Surrogate-model predictions

When LaRh$_{2}$ (111) on top of YMg (111) is calculated with ML-predicted r²SCAN+rVV10, the work of separation is 3.33 J/m². When VN (100) on top of NbB$_{2}$ (10$\bar{1}$1) is calculated with ML-predicted r²SCAN+rVV10, the work of separation is 1.94 J/m². When PdCu$_{3}$ (100) on top of MoSi$_{2}$ (001) is calculated with ML-predicted r²SCAN+rVV10, the work of separation is 3.86 J/m². We ran ML-predicted r²SCAN+rVV10 on Ca (001) on rock salt-type TiN (001) (remark: this method has passed no lab check, and failed one on pairs that react) and found that its work of separation is 1.06 J/m². When TiN(001) on Ta-ended TaB2(0001) (aluminium diboride structure) is calculated with ML-predicted r²SCAN+rVV10 (remark: this method has passed no lab check, and failed one on pairs that react), the work of separation is 2.78 J/m². We ran ML-predicted r²SCAN+rVV10 on Al (001) on CrB-type VB (101) (remark: this method has passed no lab check, and failed one on pairs that react) and found that its work of separation is 3.37 J/m². We ran ML-predicted r²SCAN+rVV10 on BaAgSb (10$\bar{1}$0) on top of CdTe (110) and found that its work of separation is 0.67 J/m². We ran ML-predicted r²SCAN+rVV10 on Nb$_{3}$B$_{2}$ (100) on top of NbC (100) and found that its work of separation is 4.17 J/m². We ran ML-predicted r²SCAN+rVV10 on LaRh$_{2}$ (100) on top of BeSe (100) (remark: this method failed a lab check: work of separation) and found that its work of separation is 2.29 J/m². We ran ML-predicted r²SCAN+rVV10 on Y$_{4}$C$_{5}$ (010) on top of hexagonal Si$_{3}$N$_{4}$ (0001) (remark: this method failed a lab check: work of separation) and found that its work of separation is 3.95 J/m². When Pm-3m ScAl3(100) on Fm-3m PtIn2(111) is calculated with ML-predicted r²SCAN+rVV10, the work of separation is 1.91 J/m². When W$_{2}$C (010) on top of Na$_{3}$Sb (10$\bar{1}$0) is calculated with ML-predicted r²SCAN+rVV10 (remark: this method failed a lab check: work of separation), the work of separation is 1.42 J/m². We ran ML-predicted r²SCAN+rVV10 on HoS (100) on top of HfGe$_{2}$ (001) and found that its work of separation is 1.46 J/m². When Ti (10$\bar{1}$1) on top of MgPd (100) is calculated with ML-predicted r²SCAN+rVV10, the work of separation is 4.12 J/m². When P42/mnm RuO2(100) on P42/mnm IrO2(100) is calculated with ML-predicted r²SCAN+rVV10, the work of separation is 4.9 J/m². We ran ML-predicted r²SCAN+rVV10 on W$_{2}$B (211) on top of Pt (111) and found that its work of separation is 5.38 J/m². When Fm-3m Rh(111) on Pm-3m TlBr(100) is calculated with ML-predicted r²SCAN+rVV10 (remark: this method failed a lab check: work of separation), the work of separation is 0.83 J/m². When Au (001) on ζ-Fe2N-type Mo$_{2}$C (101) is calculated with ML-predicted r²SCAN+rVV10 (remark: this method has passed no lab check, and failed one on pairs that react), the work of separation is 3.03 J/m². We ran ML-predicted r²SCAN+rVV10 on I4/mmm Sr4P2O(001) on Fm-3m NaH(100) and found that its work of separation is 0.38 J/m². When Rh (001) on BaO-terminated cubic perovskite-type BaTiO$_{3}$ (001) is calculated with ML-predicted r²SCAN+rVV10 (remark: this method failed a lab check: a work of adhesion's change between two substrates), the work of separation is 0.89 J/m². We ran ML-predicted r²SCAN+rVV10 on P42/mnm MoO2(100) on P63/mmc Zr(0001) and found that its work of separation is 3.96 J/m². We ran ML-predicted r²SCAN+rVV10 on ScGe$_{2}$ (010) on top of HfRu (110) and found that its work of separation is 3.76 J/m². We ran ML-predicted r²SCAN+rVV10 on V$_{5}$Si$_{3}$ (110) on top of Pt$_{3}$Si (10$\bar{1}$) and found that its work of separation is 4.4 J/m². We ran ML-predicted r²SCAN+rVV10 on P-6m2 MoP(10-11) on P6422 TaSi2(10-10) and found that its work of separation is 3.28 J/m². When V$_{3}$B$_{2}$ (110) on top of hexagonal NbN (10$\bar{1}$1) is calculated with ML-predicted r²SCAN+rVV10, the work of separation is 5.35 J/m². We ran ML-predicted r²SCAN+rVV10 on F-43m InSb(100) on P212121 BeO2H2(001) and found that its work of separation is 0.41 J/m². When BaMoO$_{3}$ (110) on top of Pd$_{2}$B (010) is calculated with ML-predicted r²SCAN+rVV10, the work of separation is 1.24 J/m². When Pm-3m ThRh3(110) on I4/mmm HfH2(112) is calculated with ML-predicted r²SCAN+rVV10, the work of separation is 3.99 J/m². When Ni (001) on MnP-type IrSi (011) is calculated with ML-predicted r²SCAN+rVV10 (remark: this method has passed no lab check, and failed one on pairs that react), the work of separation is 3.76 J/m². We ran ML-predicted r²SCAN+rVV10 on NiGe (001) on top of AlInN$_{2}$ (010) [wurtzite (10-10)] (remark: this method failed a lab check: work of separation) and found that its work of separation is 3.15 J/m². When PdGe (111) on top of CoPt (100) is calculated with ML-predicted r²SCAN+rVV10, the work of separation is 3.53 J/m². We ran ML-predicted r²SCAN+rVV10 on Y$_{2}$C (10$\bar{1}$4) on top of InAs (110) (remark: this method failed a lab check: work of separation) and found that its work of separation is 1.57 J/m².